Estimates, from a fitted model

# ML-estimated band gap E_g [electron-volts]; ML-estimated tensile modulus [gigapascals]; ML-estimated highest zone-center phonon frequency [THz]; ML-estimated bulk modulus [GPa]
MoWS0.1Se3.9 | 1.61 86 11.1 47.9
MgNi2P2O8 | 4.68 166 34.4 109
Pb0.18Sn0.82Se | 0.42 56 3.31 43.8
CsYS2 | 3.89 69 8.43 46.1
Sr0.67La0.22Si0.94Ge0.06O3 | 6.56 123 31.6 100
CsCa0.99Tm0.01Cl3 (Pm-3m, #221) | 8.22 34.3 7.70 25.7
SnCo2O18C6Cl4 | 3.52 42.4 49.6 31.2
La2SnS2F4 | 2.55 94 11.9 76
Ta0.01LiNb0.99O3 | 3.90 163 25.6 122
AlTlS2 | 2.74 40.5 15.2 33.2
BaZnSeO | 3.33 78 17.2 58
Sr0.505Ba0.505AgSb | 0.71 70 4.69 42.8
BiS4F19 | 5.14 14.1 26.5 10.1
Cs2ReF9 | 3.14 15.2 21.2 13.1
Bi3.85Sc0.15MgS7 (P-3m1, #164) | 1.00 56 9.63 47.2
Cd3Sb1.4P0.6 | 0.25 42.1 7.51 49.8
Rb3Cr2P3S12 (P21/c, #14) | 1.54 27.8 18.6 19.9
Au0.96Li0.04AlS2 | 2.88 65 14.1 75
potassium germanium bromide (KGeBr3) | 2.93 16.3 6.82 11.8
Eu2CoN2Cl | 1.02 100 18.0 77
K2ZrAg2Te4 (C222) | 1.66 24.4 6.83 19.0
MgTl2GeSe4 | 1.52 32.1 9.64 26.4
Co3Te0.02Se3.98 (C2/m, #12) | 0.30 115 8.38 90
Ca3P4H2Pb2O16 | 4.74 87 49.1 71
antimony sulfochloride (SbSCl) | 2.27 31.6 10.1 24.3
Rb4CaSe3 (P4/ncc, #130) | 2.76 20.1 5.17 18.1
La3Mo(FO2)3 | 3.45 117 26.8 99
BaGdFe2Se5 | 0.68 63 7.90 48.7
GeSb2S4 | 1.60 40.2 10.6 26.6
CsSmGe0.8Sn0.2Se4 | 2.15 31.2 8.77 21.8
Y0.58B1.42O3 | 6.90 206 40.6 160
Cd2AgAlSe4 | 1.86 46.4 10.7 53